Machine-learning estimates, not calculations

α-quartz GeO2 in P3121, interstitial C next to interstitial Cl; surrogate HSE06; defect-pair binding energy for C_i(0) + Cl_i(-1) → C_i–Cl_i(-1): 1.39 eV
zinc-blende GaAs in F-43m, nearest-neighbour pair of Se substituting for As and Br substituting for As; ML-HSE06; fixed-charge binding energy for Br_As(0) + Se_As(+1) → Br_As–Se_As(+1): 0.17 eV
hexagonal La2O3, 1NN complex of Ga on the La sublattice with the Nb-on-La substitution; ML-HSE06 (remark: shallow levels aren't counted); -3/-4 thermodynamic level (from VBM): 5.17 eV
cubic BN, As substituting for B paired with a Cr atom at an interstitial site; estimated HSE06; binding energy associated with As_B(0) + Cr_i(-1) → As_B–Cr_i(-1): 2.43 eV
sapphire (Al2O3), complex of F substituting for O and P substituting for O; estimated HSE06; binding energy (positive if they attract) (Fermi level at the conduction band's bottom): 0.65 eV
cubic Sc2O3, complex of one Mn atom in an interstitial position and one Ca atom in place of a host Sc atom at nearest-neighbour separation; ML-HSE06 (remark: shallow levels aren't counted); transition level below conduction band (-1/-2): 0.34 eV
bulk 2H-MoS2, As_S-Ti_Mo complex; ML-HSE06 (remark: shallow levels aren't counted); position of the 0/-1 level above the VBM: 0.25 eV
wurtzite GaN in P63mc, N monovacancy and an interstitial Be atom on neighbouring sites; estimated HSE06 (remark: shallow levels aren't counted); transition level above valence band (+3/+1): 1.56 eV
zircon-type ZrSiO4, complex of a Ga atom occupying a Si site and a Se atom occupying an O site; ML-predicted HSE06; stabilization energy of the pair in Ga_Si(0) + Se_O(+2) → Ga_Si–Se_O(+2): 1.88 eV
β-Si3N4, Fe on Si's site next to Y on Si's site; ML-HSE06 (remark: shallow levels aren't counted); 0/-1 thermodynamic level below the CBM: 4.69 eV
4H-SiC, P_C-Sc_C complex; ML-HSE06; binding energy in the neutral charge state: 1.89 eV
Si-I, Ag substituting for Si immediately neighbouring the Sn_Si substitutional defect; surrogate HSE06 (remark: shallow levels aren't counted); transition level above valence band (0/-1): 0.77 eV
low quartz (SiO2), Be atom occupying a Si site next to a vacant Si site; surrogate HSE06 (remark: shallow levels aren't counted); -1/-2 thermodynamic level (from VBM): 3.6 eV
2H-WSe2, first-neighbour pair formed by a single Nb atom replacing W and one Nb atom in place of a host W atom; ML-estimated HSE06; binding energy for all-neutral constituents: -0.16 eV
rutile SnO2, Te_O-Zn_Sn complex; estimated HSE06; binding energy (attraction positive) for Te_O(+2) + Zn_Sn(-2) → Te_O–Zn_Sn(0): 2.95 eV
wurtzite ZnO, nearest-neighbour configuration of Cu at an interstitial site and one Cu atom in place of a host Zn atom; ML-predicted HSE06; pair binding energy at total charge +2: 0.44 eV